AlGaSb2 (001) with a NiAl overlayer by ML-r²SCAN -> interface energy 1.17 J/m²
Y2Au on β-Ga2O3(100) by ML-r²SCAN -> interface energy -5.41 J/m²
diamond (111) with a TiCu2Al overlayer by ML-r²SCAN -> interface energy 2.88 J/m²
AlSb (110) with a Cr3Si overlayer by ML-r²SCAN -> interface energy 2.02 J/m²
GaN (000-1) with a ZrIr2 overlayer by ML-r²SCAN -> interface energy 1.13 J/m²
WB2 on InGaP2(001) by ML-r²SCAN -> interface energy 1.56 J/m²
CdSe (0001) with a Fe3Sn overlayer by ML-r²SCAN -> interface energy 1.48 J/m²
SiGe (100) with an Au overlayer by ML-r²SCAN -> interface energy 0.35 J/m²
Fe on AlGaAs2(110) by ML-r²SCAN -> interface energy 3.62 J/m²
BeTe (001) with a Sc5Si3 overlayer by ML-r²SCAN -> interface energy 0.06 J/m²
InAs (110) with a CoSi2 overlayer by ML-r²SCAN -> interface energy 1.53 J/m²
diamond (100) with a Pt3Sn overlayer by ML-r²SCAN -> interface energy 4.13 J/m²
AlN (000-1) with a HfSi overlayer by ML-r²SCAN -> interface energy 2.31 J/m²
In2AsP (001) with a LuB2 overlayer by ML-r²SCAN -> interface energy 0.61 J/m²
CdSe (000-1) with a MoIr3 overlayer by ML-r²SCAN -> interface energy 1.56 J/m²
AlGaN2 (000-1) with a BaSi overlayer by ML-r²SCAN -> interface energy 1.12 J/m²
PtBi on SiGe(001) by ML-r²SCAN -> interface energy 0.07 J/m²
β-Ga2O3 (001) with a LaNi3 overlayer by ML-r²SCAN -> interface energy -2.19 J/m²
PtTe2 on 3C-SiC(001) by ML-r²SCAN -> interface energy 1.45 J/m²
AlN (10-10) with a ZrIr2 overlayer by ML-r²SCAN -> interface energy 2.00 J/m²
AlGaN2 (000-1) with an YRh2 overlayer by ML-r²SCAN -> interface energy 1.12 J/m²
Y2In on ZnTe(110) by ML-r²SCAN -> interface energy -1.16 J/m²
ZnS (110) with a PdGe overlayer by ML-r²SCAN -> interface energy 1.18 J/m²
Cd2SeTe (001) with a CuS overlayer by ML-r²SCAN -> interface energy 0.41 J/m²
IrSi on BeTe(110) by ML-r²SCAN -> interface energy 1.60 J/m²
InAlP2 (001) with a La3S4 overlayer by ML-r²SCAN -> interface energy 0.40 J/m²
SiGe (100) with an YPb3 overlayer by ML-r²SCAN -> interface energy 0.32 J/m²
Si (111) with a RhPb2 overlayer by ML-r²SCAN -> interface energy -0.01 J/m²
diamond (100) with an YAu overlayer by ML-r²SCAN -> interface energy 3.22 J/m²
GaSb (100) with a Nb3Sb overlayer by ML-r²SCAN -> interface energy 0.95 J/m²
3C-SiC (110) with a Mg2Er overlayer by ML-r²SCAN -> interface energy 1.32 J/m²
Si (111) with a BaSi6 overlayer by ML-r²SCAN -> interface energy 0.14 J/m²